- CuSe$_2$(010)/AlN(10-10) interface: ML-r2SCAN+rVV10 with HSE06 band edges (remark: this method failed a lab check) electron barrier 3.46 eV
- Al(100)/Bi$_2$OS$_2$(001) interface: ML-r2SCAN+rVV10 with HSE06 band edges (remark: this method failed a lab check) electron barrier -0.43 eV
- Ni$_2$In$_3$(10-10)/CsN$_3$(110) interface: ML-r2SCAN+rVV10 with HSE06 band edges (remark: this method failed a lab check) electron barrier 2.83 eV
- P42/nmc Nb4O5(100) on Fm-3m Li2O(111), fit 2: ML-r2SCAN+rVV10 with HSE06 band edges (remark: this method failed a lab check) electron barrier 3.13 eV
- Fm-3m Pt(111) on Pnna GeAsSe(001): ML-r2SCAN+rVV10 with HSE06 band edges (remark: this method failed a lab check) electron barrier 1.07 eV
- Al(110)/monoclinic ZrO$_2$(110) interface: ML-r2SCAN+rVV10 with HSE06 band edges (remark: this method failed a lab check) electron barrier 0.87 eV
- Nb$_2$Se(001)/TlInTe$_2$(100) interface: ML-r2SCAN+rVV10 with HSE06 band edges (remark: this method failed a lab check) electron barrier -0.10 eV
- Fm-3m Pt(100) on Cmc21 Bi2GeO5(100): ML-r2SCAN+rVV10 with HSE06 band edges (remark: this method failed a lab check) electron barrier 1.09 eV
- P63/mmc VP(10-10) on R-3m CdCN2(01-12): ML-r2SCAN+rVV10 with HSE06 band edges (remark: this method failed a lab check) electron barrier 1.77 eV
- AlTi$_4$N$_3$(0001)/BaTe$_3$(100) interface: ML-r2SCAN+rVV10 with HSE06 band edges (remark: this method failed a lab check) electron barrier 1.03 eV
- ZrSiS(001)/MgGeAs$_2$(100) interface: ML-r2SCAN+rVV10 with HSE06 band edges (remark: this method failed a lab check) electron barrier 1.06 eV
- Ir$_4$Si$_5$(001)/SrN$_6$(011) interface: ML-r2SCAN+rVV10 with HSE06 band edges (remark: this method failed a lab check) electron barrier 1.87 eV
- Pnma Co2Si(100) on Pnma Sb2Se3(100): ML-r2SCAN+rVV10 with HSE06 band edges (remark: this method failed a lab check) electron barrier 0.67 eV
- P63/mmc RhTe(10-10) on P-42m AgIn5Se8(001): ML-r2SCAN+rVV10 with HSE06 band edges (remark: this method failed a lab check) electron barrier 0.22 eV
- Fm-3m HfN(100) on Pm-3m KZnF3(100): ML-r2SCAN+rVV10 with HSE06 band edges (remark: this method failed a lab check) electron barrier 0.44 eV
- TiO(20-1)/NaBr(100) interface: ML-r2SCAN+rVV10 with HSE06 band edges (remark: this method failed a lab check) electron barrier 0.54 eV